crystal & space group & theory & mean phonon frequency [cm-1] \\
\hline
CaCu(CO3)F2 & P63/m & ML-r²SCAN & 441 \\
Ba$_{2}$MnTe$_{3}$ & Pnma & ML-r2SCAN+rVV10 & 96 \\
Cd$_{8}$Ga$_{8}$BiP$_{7}$S$_{8}$ & P1 & ML-r2SCAN+rVV10 & 200 \\
Li$_{2}$Yb$_{2}$Mn$_{2}$ZnCoO$_{10}$ & P$\bar{1}$ & ML-r2SCAN+U & 356 \\
BaZnSnSe$_{4}$ & I222 & ML-r²SCAN & 127 \\
CaIn$_{2}$GeAs$_{4}$ & I$\bar{4}$2m & ML-r2SCAN+rVV10 & 150 \\
bismuth oxybromide (BiOBr) & Pnma & ML-r2SCAN+rVV10 & 195 \\
Eu$_{3}$B$_{2}$Se$_{6}$ & C2/c & ML-r2SCAN+rVV10 & 198 \\
Ba$_{10}$(O$_{2}$)(VO$_{4}$)$_{6}$ & P$\bar{3}$ & ML-r²SCAN & 325 \\
SrZrGeO$_{5}$ & C2/c & ML-r²SCAN & 354 \\
SrGa$_{2}$Sb$_{2}$O$_{7}$ & R32 & ML-r²SCAN & 329 \\
Sr$_{2}$Ir(OH)$_{8}$ & P2$_{1}$/c & ML-r²SCAN & 892 \\
Mg3WC3 & Cmcm & ML-r²SCAN & 384 \\
In$_{4}$Ni$_{2}$N & Fd$\bar{3}$m & ML-r²SCAN & 167 \\
Sr$_{2}$HfS$_{4}$ & Cmmm & ML-r²SCAN & 180 \\
LaGdS$_{3}$O$_{12}$ & P2$_{1}$/m & ML-r²SCAN & 493 \\
K2ZnBr4 & Pnma & ML-r2SCAN+rVV10 & 101 \\
RbBe2(EuO3)H2 & R32 & ML-r²SCAN & 568 \\
KOH & Pnma & ML-r²SCAN & 677 \\
NiAuGa$_{2}$ & P2$_{1}$/m & ML-r²SCAN & 144 \\
Hf3Zn6Ni6SbP6 & Amm2 & ML-r²SCAN & 196 \\
Ag$_{2}$Cr$_{3}$HfS$_{8}$ & Pmna & ML-r²SCAN & 214 \\
Sr$_{2}$CuCrO$_{3}$Se & P4/nmm & ML-r²SCAN & 246 \\
YGa$_{3}$ & C2/m & ML-r²SCAN & 146 \\